Neural-network predictions for known or invented materials.

With ML-r²SCAN, we obtain for MgCoCuSn (space group F-43m) a fractional change in magnetic moment per fractional change in volume of 1.01. With ML-r²SCAN, we obtain for Mg$_{3}$Cu$_{3}$N$_{3}$O$_{17}$ (space group Pmm2) a fractional change in magnetic moment per fractional change in volume of 0.11. With ML-r²SCAN, we obtain for V$_{2}$Ni$_{2}$I$_{7}$ (space group C2/m) a fractional change in magnetic moment per fractional change in volume of 0.15. Calculations on Mn$_{6}$Fe$_{2}$Co$_{4}$Rh$_{3}$ (space group P1) with ML-r²SCAN yield a fractional change in magnetic moment per fractional change in volume of 0.57. Calculations on C$_{14}$H$_{8}$Mn$_{2}$P$_{12}$W (space group P$\bar{1}$) with ML-r2SCAN+rVV10 yield a fractional change in magnetic moment per fractional change in volume of 0.32. Calculations on Mg2NiPdGa4 (space group Amm2) with ML-r²SCAN yield a fractional change in magnetic moment per fractional change in volume of 1.77. Calculations on Li$_{12}$MgMo$_{2}$Ir$_{4}$ (space group P1) with ML-r²SCAN yield a fractional change in magnetic moment per fractional change in volume of 2.58. Calculations on BaSm2NiO5 (space group Immm) with ML-r2SCAN+U (remark: 4f moments left out) yield a fractional change in magnetic moment per fractional change in volume of 0.06. With ML-r²SCAN, we obtain for Zr2Cr4Ge5 (space group Ibam) a fractional change in magnetic moment per fractional change in volume of 1.99. Calculations on B$_{3}$CrO$_{6}$ (space group R3) with ML-r2SCAN+U yield a fractional change in magnetic moment per fractional change in volume of 0.16. Calculations on Al$_{24}$In$_{5}$Ir$_{3}$RhAu$_{15}$ (space group P$\bar{4}$m2) with ML-r²SCAN yield a fractional change in magnetic moment per fractional change in volume of 2.19. With ML-r²SCAN, we obtain for Ta2Ru3Cd2 (space group I4/mmm) a fractional change in magnetic moment per fractional change in volume of 3.29. With ML-r²SCAN, we obtain for La$_{3}$VSn$_{2}$ (space group P$\bar{3}$m1) a fractional change in magnetic moment per fractional change in volume of 0.56. Calculations on TiZnRuAl (space group F$\bar{4}$3m) with ML-r²SCAN yield a fractional change in magnetic moment per fractional change in volume of 3.30. Calculations on FeNi3Sn3Te9O4 (space group Pmm2) with ML-r²SCAN yield a fractional change in magnetic moment per fractional change in volume of 0.38. With ML-r²SCAN, we obtain for Ti$_{3}$Nb$_{6}$VSn$_{4}$ (space group Cm) a fractional change in magnetic moment per fractional change in volume of 2.94.